| Compound | Space group | Case | Method | Remark | Result |
|---|---|---|---|---|---|
| β-(InxGa1−x)2O3 (x = 0.25)/β-Al0.25In0.25Ga1.5O3 heterojunction grown on β-In0.25Ga1.75O3(001) | - | - | an ML model of a dielectric-dependent hybrid with spin–orbit coupling | this method failed a lab check | hole barrier from the first layer into the second 0.04 eV |
| Si1−xSnx (x = 0.03125)/AlxGa1−xAs (x = 0.25) heterojunction grown on Ge(110) | - | - | ML-HSE06 with spin–orbit coupling | this method failed a lab check | electron barrier from the first layer into the second 0.52 eV |
| Cu(111) on YTaO4(−111) (M′-fergusonite structure) | - | - | ML-r2SCAN+rVV10 | this method failed a lab check | work of separation 0.81 J/m² |
| Cu11Hf13O32 | C2/m | - | ML-r2SCAN+U | - | shear modulus 33.6 GPa |
| Sr6GaSb5 | P63/mcm | Sr and Ga on each other's sites, charge: 0 | ML-DFT-r2SCAN | - | energy to exchange two nearby atoms 2.84 eV |
| Mg5Mo2N7 | P-1 | nitrogen-site vacancy | ML-DFT-HSE06 | further charges may be stable | transition level above valence band (+1/0) 1.29 eV |
| W(110)/β-gallia-structured Ga2O3(100) stack | - | - | ML-r2SCAN+rVV10 with HSE06 band edges | - | electron barrier 0.29 eV |
| amorphous SiMgOxNy (Si:Mg = 65:35, O:N = 77:23) | - | - | ML-DFT-r2SCAN | a learned potential made the glass | formation energy -2.44 eV/atom |
| V6Mo5In | Immm | - | ML-DFT-r2SCAN | - | estimated band gap 0.00 eV |
| Rb2CuVCl4 | P1 | - | ML-DFT-r2SCAN | - | formation energy -1.59 eV per atom |
| Y8P3S4 | R-3m | - | ML-DFT-r2SCAN | - | plasma frequency 3.01 eV |
| Pd3Au2B | Immm | - | ML-r2SCAN, quasi-harmonic to first order | - | mean linear thermal expansion at 300 K by r2SCAN 12.9 10⁻⁶/K |
| TiGaSi2 | P4/mmm | - | ML-DFT-r2SCAN | - | estimated band gap 0.00 eV |
| ML SnS2/Cd(10-10) interface | - | - | ML-r2SCAN+rVV10 | - | unrelaxed work of separation 0.50 J/m² |
| Y5MoRh4 | P-43m | - | ML-DFT-r2SCAN | - | formation energy -0.57 eV per atom |
| CsBiP2O7 | P21/c | - | ML-r2SCAN+U | - | electron effective mass 1.73 electron masses |
| (010) HfSnSe4 surface | Cmc21 | - | ML-r2SCAN+rVV10 | - | surface energy 0.17 J/m² |
| (100) ZnNi3O4 surface | P4/mmm | - | ML-DFT-r2SCAN | - | ionization energy 4.76 eV |
| amorphous La0.53Si0.44Ti0.03O1.735 | - | - | an ML model of a learned potential | - | density 4.73 g/cm³ |
| Si1−xGex (x = 0.9375)/HgxMg1−xS (x = 0.0625) heterojunction grown on Zn0.25Mg0.75S(001) | - | - | ML-HSE06 with spin–orbit coupling | this method failed a lab check | hole barrier from the first layer into the second 2.52 eV |
| hexagonal Tb(0001)/rutile CoF2(100) interface | - | - | ML-r2SCAN+rVV10 | this method failed a lab check | work of separation 3.02 J/m² |
| (13-1) Ca8GaSn2 surface | C2/m | - | ML-DFT-r2SCAN | - | surface energy 0.59 J/m² |
| amorphous Ge33Se22Si22Te23 | - | - | ML-r2SCAN+D3 | a learned potential made the glass | formation energy -0.01 eV/atom |
| (0001) Hf15VSiRu8Pt7 surface | R3m | - | ML-DFT-PBEsol | - | surface energy 1.98 J/m² |
| (100) ZrGa(HAsS4)(AsS4)·2H2O surface | P21 | - | ML-r2SCAN+rVV10 | - | ionization energy 6.11 eV |
| amorphous AlBaOxNy (Al:Ba = 92:8, O:N = 50:50) | - | - | ML-r2SCAN+rVV10 | a learned potential made the glass | formation energy -2.23 eV/atom |
| BiP3Te3S3 | Cm | (010) surface | ML-r2SCAN+rVV10 | - | surface energy 0.46 J/m² |
| BaP10 | Cmc21 | germanium atom occupying a phosphorus lattice site | ML-DFT-HSE06 | further charges may be stable | transition level above valence band (+1/0) 0.58 eV |
| ScNb2TeN | I4/mcm | - | ML-DFT-r2SCAN | - | estimated band gap 0.00 eV |
| a-HfSiO4 with a Rh3Ti metal gate | - | - | ML-DFT-r2SCAN | a learned potential made the glass | unrelaxed work of separation 1.35 J/m² |
| β-AlInxGa1−xO3 (x = 0.25)/β-AlxIn1−xGaO3 (x = 0.5) heterojunction grown on β-Al0.5Ga1.5O3(001) | - | - | an ML model of a dielectric-dependent hybrid with spin–orbit coupling | this method failed a lab check | hole barrier from the first layer into the second -0.40 eV |
| Zr3Fe2Ge2Si | P-4 | - | ML-DFT-r2SCAN | - | bulk modulus 135 GPa |